monolayer BiOBr on Ti(10-10) | ML-r²SCAN+rVV10 with HSE06 band edges (remark: this method failed a lab check) | electron barrier -0.55 eV